Within ML-HSE06, monoclinic Y2Hf6O9 (C2/m, monoclinic) is found to have an estimated band gap of 0.00 eV.
SrAg6Ge2 (P4/mmm) was studied in ML-HSE06, where its estimated band gap equals 0.00 eV.
Within ML-HSE06, orthorhombic RbAgH2Cl4 (Imm2, orthorhombic) is found to have an estimated band gap of 4.67 eV.
Mg4Zn8Sn6Rh3 (I4/mmm) was studied in ML-HSE06, where its estimated band gap equals 0.00 eV.
Within ML-HSE06, SrMnP2O7 (P-1) is found to have an estimated band gap of 5.67 eV.
Within ML-HSE06, trigonal K2Al2Bi2Se7 (P-3m1, trigonal) is found to have an estimated band gap of 1.85 eV.
Within ML-HSE06, trigonal SrLa2Co2Si6Ni (P3m1, trigonal) is found to have an estimated band gap of 0.00 eV.
Within ML-HSE06, rhombohedral Li18Th3Cu2O20 (R-3m, rhombohedral) is found to have an estimated band gap of 1.92 eV.
Within ML-DD-r2SCANH, monoclinic TbAsO3 (P21/m, monoclinic) (remark: 4f levels left out) is found to have an estimated band gap of 4.79 eV.
monoclinic Bi3O4Br (P2/c, monoclinic) was studied in ML-HSE06, where its estimated band gap equals 3.46 eV.
orthorhombic K2HgSn (Cmcm, orthorhombic) was studied in ML-HSE06, where its estimated band gap equals 0.35 eV.
orthorhombic Rb2Co6Ag3Pb2Cl24 (Cmcm, orthorhombic) was studied in ML-HSE06, where its estimated band gap equals 0.05 eV.
tetragonal K4VS4 (P42/nmc, tetragonal) was studied in ML-HSE06, where its estimated band gap equals 2.01 eV.
C8H24N4Sb4 (I41/a) was studied in ML-HSE06, where its estimated band gap equals 3.52 eV.
orthorhombic CdGa2GeAs4 (Pmn21, orthorhombic) was studied in ML-HSE06, where its estimated band gap equals 0.87 eV.
Within ML-HSE06, tetragonal Rb3Nb(O2)4 (I-42m, tetragonal) is found to have an estimated band gap of 4.90 eV.